Surrogate-model predictions

Within estimated r2SCAN+rVV10, the Pm-3m TmTl (100)/P6/mmm HfB2 (11-20) interface is found to have a work of separation (WoS) of 3.47 J/m^2.